Estimates, from a fitted model

Each compound, then its ML-estimated melting point T_m [K]
MoMn$_{2}$ | 1800
Ti$_{3}$P | 2000
ZnFe$_{2}$F$_{8}$ | 1000
EuRu | 1400
Ba$_{3}$MoO$_{6}$ | 1900
POs$_{2}$ | 2100
Rb$_{3}$YCl$_{6}$ | 1000
NiRhP | 1600